{"formula": "Mg7Sr6F26", "sg": "Immm, #71", "xc": "ML-r²SCAN", "density-of-states mass of conduction electrons [m0]": 0.55}
{"formula": "CsSc(AsO4)F", "sg": "Pna21", "xc": "ML-r²SCAN", "density-of-states mass of conduction electrons [m0]": 0.64}
{"formula": "Bi2ZnS2O14Te2", "sg": "P-1, #2", "xc": "ML-r²SCAN", "density-of-states mass of conduction electrons [m0]": 2.8}
{"formula": "FrNbV2O8", "sg": "C2/m, #12", "xc": "ML-r²SCAN", "density-of-states mass of conduction electrons [m0]": 1.98}
{"formula": "Zn2Tl2AlYF12", "sg": "I23, #197", "xc": "ML-r²SCAN", "density-of-states mass of conduction electrons [m0]": 2.26}
{"formula": "Fr2Al2O7H6", "sg": "Aea2, #41", "xc": "ML-r²SCAN", "density-of-states mass of conduction electrons [m0]": 0.41}
{"formula": "PuTl2I6", "sg": "P-31m, #162", "xc": "ML-r2SCAN+rVV10", "density-of-states mass of conduction electrons [m0]": 11.8}
{"formula": "SnHgAg2Se2S2", "sg": "Fmm2, #42", "xc": "ML-r2SCAN+rVV10", "density-of-states mass of conduction electrons [m0]": 0.064}
{"formula": "Ni3Cs3Sb2I3Cl12", "sg": "Cm, #8", "xc": "ML-r2SCAN+U+rVV10", "density-of-states mass of conduction electrons [m0]": 6.5}
{"formula": "LuFe3B4O12", "sg": "Pbam, #55", "xc": "ML-r2SCAN+U", "density-of-states mass of conduction electrons [m0]": 21.6}
{"formula": "Sr3CaCeHI8Cl2", "sg": "C2/m", "xc": "ML-r2SCAN+rVV10", "density-of-states mass of conduction electrons [m0]": 16.8}
{"formula": "Sr4CaAu2O8", "sg": "I4/mmm", "xc": "ML-r²SCAN", "density-of-states mass of conduction electrons [m0]": 0.99}
{"formula": "HgReCl6", "sg": "P-31c", "xc": "ML-r2SCAN+rVV10", "density-of-states mass of conduction electrons [m0]": 7.0}
{"formula": "Li2La3BaO8", "sg": "Amm2, #38", "xc": "ML-r2SCAN+U", "density-of-states mass of conduction electrons [m0]": 4.9}
{"formula": "potassium chromate", "sg": "Pnma, #62", "xc": "ML-r²SCAN", "density-of-states mass of conduction electrons [m0]": 9.4}
{"formula": "HgGa2S4", "sg": "I-42m", "xc": "ML-r²SCAN", "density-of-states mass of conduction electrons [m0]": 0.198}
{"formula": "K2Sb4O7", "sg": "C2/c, #15", "xc": "ML-r²SCAN", "density-of-states mass of conduction electrons [m0]": 2.55}
{"formula": "Rb2Pb2Si2O7", "sg": "P-3m1", "xc": "ML-r²SCAN", "density-of-states mass of conduction electrons [m0]": 0.96}
{"formula": "MgMoON2", "sg": "P41", "xc": "ML-r²SCAN", "density-of-states mass of conduction electrons [m0]": 1.77}
{"formula": "Ge12H12Dy2N2O16", "sg": "P-1, #2", "xc": "ML-r2SCAN+rVV10", "density-of-states mass of conduction electrons [m0]": 2.25}
{"formula": "IrCsTeO6", "sg": "Imma, #74", "xc": "ML-r²SCAN", "density-of-states mass of conduction electrons [m0]": 2.66}
{"formula": "SnGeTeSe3", "sg": "P63", "xc": "ML-r2SCAN+rVV10", "density-of-states mass of conduction electrons [m0]": 0.83}
{"formula": "MnScGdS4", "sg": "Pna21, #33", "xc": "ML-r²SCAN", "density-of-states mass of conduction electrons [m0]": 1.48}
{"formula": "Sc3Zr7K3Se3S17", "sg": "P212121, #19", "xc": "ML-r2SCAN+rVV10", "density-of-states mass of conduction electrons [m0]": 1.93}
{"formula": "La2Ni2O5", "sg": "P42/m", "xc": "ML-r2SCAN+U", "density-of-states mass of conduction electrons [m0]": 4.2}
{"formula": "As18Pd2Pb9N24O22", "sg": "Cm, #8", "xc": "ML-r²SCAN", "density-of-states mass of conduction electrons [m0]": 2.9}
{"formula": "ScBaF5", "sg": "C2/c, #15", "xc": "ML-r²SCAN", "density-of-states mass of conduction electrons [m0]": 19.0}
{"formula": "Sn3Ba2O8", "sg": "C2/m, #12", "xc": "ML-r²SCAN", "density-of-states mass of conduction electrons [m0]": 0.37}
{"formula": "Ca2ZrMn4O12", "sg": "P21/m", "xc": "ML-r²SCAN", "density-of-states mass of conduction electrons [m0]": 3.3}
{"formula": "KCa3BW2O11", "sg": "P2/c, #13", "xc": "ML-r²SCAN", "density-of-states mass of conduction electrons [m0]": 6.6}
{"formula": "CuGdSrSe3", "sg": "P21/m, #11", "xc": "ML-r2SCAN+rVV10", "density-of-states mass of conduction electrons [m0]": 0.60}
{"formula": "AlYBa2S5", "sg": "P-1, #2", "xc": "ML-r2SCAN+rVV10", "density-of-states mass of conduction electrons [m0]": 0.60}